Approximate values from a learned model for materials that may not exist (not simulated directly)

MgBe2N2 (P-3m1, #164), substitutional sulfur on the nitrogen site, in the growth that favours it most by ML-r2SCAN with HSE06 band edges (remark: further charges may be stable) -> formation energy (charge -1, Fermi level at VBM) 11.09 eV
Ba4MnAs4 (P42/nmc, #137) by ML-r²SCAN -> E(lowest non-FM order) − E(FM) 10 meV per magnetic atom